MnMgRb₂F₆ (Fm3̄m, #225) / ML-r2SCAN+U+rVV10 and HSE06 / ε∞: 2.2